Predictions of a model fitted to DFT for materials that may not exist:

Q: What does ML-r2SCAN with HSE06's shift give for amorphous S81Al19 oxynitride with 18% N (remark: a learned potential made the glass; this method failed a lab check)?
A: The estimated optical gap E_opt from Tauc extrapolation is 5.28 eV.

Q: What does ML-r2SCAN with HSE06's shift give for melt-quenched amorphous 60Y2O3–40Ta2O5 (mol%) (remark: a learned potential made the glass; this method failed a lab check)?
A: The estimated optical gap E_opt from Tauc extrapolation is 5.05 eV.

Task: estimate the ML-r2SCAN with HSE06's shift result for amorphous Hf54Al27Ti19 oxide (remark: a learned potential made the glass; this method failed a lab check).
Answer: estimated optical gap E_opt from Tauc extrapolation 4.31 eV

Task: estimate the ML-r2SCAN with HSE06's shift result for melt-quenched amorphous 44.9Ta2O5–40.6SiO2–14.5TiO2 (mol%) (remark: a learned potential made the glass; this method failed a lab check).
Answer: estimated optical gap E_opt from Tauc extrapolation 4.66 eV

Task: estimate the ML-r2SCAN with HSE06's shift result for melt-quenched amorphous Ge43Sb26Se20S11 (remark: a learned potential made the glass; this method failed a lab check).
Answer: estimated optical gap E_opt from Tauc extrapolation 0.42 eV

Task: estimate the ML-r2SCAN with HSE06's shift result for melt-quenched amorphous As25Ge18Ba49S8 (remark: a learned potential made the glass; this method failed a lab check).
Answer: estimated optical gap E_opt from Tauc extrapolation 1.75 eV

Q: What does ML-r2SCAN with HSE06's shift give for melt-quenched amorphous 87TiO2–13Y2O3 (mol%) (remark: a learned potential made the glass; this method failed a lab check)?
A: The estimated optical gap E_opt from Tauc extrapolation is 4.15 eV.

Task: estimate the ML-r2SCAN with HSE06's shift result for amorphous B86Si8Fe6 oxide (remark: a learned potential made the glass; this method failed a lab check).
Answer: estimated optical gap E_opt from Tauc extrapolation 6.13 eV